Estimates, from a fitted model

Columns: ML-estimated point of fusion [K]; ML-estimated shear modulus [GPa]
Cl₉Nd₇O₆ (space group P2/c, #13), 1575, 33.6
Ge₄N₇SrY, 1871, 79
Na2ZnCl4, 707, 10.0
NiO₁₂Rb₂Si₅, 1487, 29.8
CeLi₈S₆, 1371, 27.7
FeH₄N₃Na₂, 655, 17.6
Tm₃Sb₀.₂Bi₀.₈, 1874, 33.1
scandium dioxide, 2196, 88